Properties predicted by machine learning (not calculations).

Calculations on a neutral vacancy on the Nb sublattice in SrNb2O4 (space group #57) (Nb-rich chemical potentials) with ML-r2SCAN yield a formation energy E_f of 3.7 eV.
With ML-HSE06, we obtain for a neutral vacancy on the O sublattice in Li3Mg2SbO6 (space group #12) (O-rich chemical potentials) a formation energy E_f of 4.4 eV.
With ML-r2SCAN+rVV10, we obtain for a neutral vacancy on the Te sublattice in Sr9Mg2Te9 (space group #139) (Te-rich chemical potentials) a formation energy E_f of 4.3 eV.
Calculations on a neutral vacancy on the O sublattice in HfZr2SnO8 (space group #1) (O-rich chemical potentials) with ML-r2SCAN yield a formation energy E_f of 4.4 eV.
With ML-r2SCAN, we obtain for a neutral vacancy on the Ta sublattice in Sm3TaO7 (space group #63) (Ta-rich chemical potentials) a formation energy E_f of 16.2 eV.
Calculations on a neutral vacancy on the Ag sublattice in Rb2AgPbNiTe4 (space group #156) (Ag-rich chemical potentials) with ML-r2SCAN+rVV10 yield a formation energy E_f of 0.6 eV.
Calculations on a neutral vacancy on the Br sublattice in Cs3CdBr5 (space group #140) (Br-rich chemical potentials) with ML-r2SCAN+rVV10 yield a formation energy E_f of 2.8 eV.
With ML-r2SCAN, we obtain for a neutral Ge vacancy in TaGe9Pd2 (space group P4/mmm) (Ge-rich) a formation energy E_f of 0.1 eV.
Calculations on a neutral vacancy on the O sublattice in CrP5O15 (space group #11) (O-rich chemical potentials) with ML-r2SCAN+U yield a formation energy E_f of 1.4 eV.
With ML-r2SCAN, we obtain for a neutral vacancy on the La sublattice in LaYCu2O5 (space group #2) (La-rich chemical potentials) a formation energy E_f of 11.2 eV.
With ML-r2SCAN+rVV10, we obtain for a neutral vacancy on the S sublattice in Ag2CdGeS4 (space group #82) (S-rich chemical potentials) a formation energy E_f of 2.0 eV.
With ML-r2SCAN+rVV10, we obtain for a neutral vacancy on the In sublattice in Ca2BiInS5 (space group #36) (In-rich chemical potentials) a formation energy E_f of 4.0 eV.
Calculations on a neutral vacancy on the S sublattice in La4Sb2PS (space group #10) (S-rich chemical potentials) with ML-r2SCAN+rVV10 yield a formation energy E_f of 5.4 eV.
With ML-PBEsol, we obtain for a neutral vacancy on the C sublattice in Fe7C3 (space group #186) (C-rich chemical potentials) a formation energy E_f of 0.2 eV.
With ML-r2SCAN+rVV10, we obtain for a neutral vacancy on the Ag sublattice in Li2Ag8Pb5Mg5S20 (space group #82) (Ag-rich chemical potentials) a formation energy E_f of 1.2 eV.
With ML-r2SCAN, we obtain for a neutral Zr vacancy in CaMgZrTiO6 (space group P21) (Zr-rich) a formation energy E_f of 15.4 eV.
With ML-r2SCAN+rVV10, we obtain for a neutral vacancy on the S sublattice in AcBS3 (space group #33) (S-rich chemical potentials) a formation energy E_f of 3.5 eV.
Calculations on a neutral vacancy on the O sublattice in Cs2SiSn3O9 (space group #176) (O-rich chemical potentials) with ML-r2SCAN yield a formation energy E_f of 4.0 eV.
With ML-r2SCAN, we obtain for a neutral O vacancy in BaInSbO6 (space group P-31c) (O-rich) a formation energy E_f of 0.7 eV.
With ML-r2SCAN, we obtain for a neutral vacancy on the In sublattice in K4Sr3Ca4LaIn12As16 (space group #164) (In-rich chemical potentials) a formation energy E_f of 0.9 eV.
Calculations on a neutral Cr vacancy in NaCrSnO4 (space group R3) (Cr-rich) with ML-r2SCAN yield a formation energy E_f of 8.1 eV.
Calculations on a neutral vacancy on the Na sublattice in Na3AgF6 (space group #14) (Na-rich chemical potentials) with ML-r2SCAN+U yield a formation energy E_f of 6.3 eV.
With ML-r2SCAN+U, we obtain for a neutral O vacancy in AcMn3Al4O12 (space group Im-3) (O-rich) a formation energy E_f of 5.4 eV.
With ML-r2SCAN, we obtain for a neutral vacancy on the O sublattice in AlMoO4 (space group #50) (O-rich chemical potentials) a formation energy E_f of 4.5 eV.
Calculations on a neutral vacancy on the Cu sublattice in La3Pd3Cu2 (space group #63) (Cu-rich chemical potentials) with ML-r2SCAN yield a formation energy E_f of 0.4 eV.
Calculations on a neutral vacancy on the Ca sublattice in CaPtGa2 (space group #63) (Ca-rich chemical potentials) with ML-r2SCAN yield a formation energy E_f of 2.8 eV.
Calculations on a neutral vacancy on the O sublattice in KIr2O6 (space group #193) (O-rich chemical potentials) with ML-r2SCAN yield a formation energy E_f of 1.8 eV.
With ML-r2SCAN, we obtain for a neutral vacancy on the Zn sublattice in YZnGa2 (space group #63) (Zn-rich chemical potentials) a formation energy E_f of 0.9 eV.
Calculations on a neutral vacancy on the Ga sublattice in CaGaBi2 (space group #15) (Ga-rich chemical potentials) with ML-r2SCAN+rVV10 yield a formation energy E_f of 0.3 eV.
Calculations on a neutral vacancy on the W sublattice in Ti3Cd8SnW4O24 (space group #14) (W-rich chemical potentials) with ML-r2SCAN yield a formation energy E_f of 2.2 eV.
Calculations on a neutral B vacancy in LiPd2PtB (space group P-62m) (B-rich) with ML-r2SCAN yield a formation energy E_f of 1.2 eV.
Calculations on a neutral vacancy on the Te sublattice in IrOsSbTeS2 (space group #4) (Te-rich chemical potentials) with ML-r2SCAN+rVV10 yield a formation energy E_f of 4.6 eV.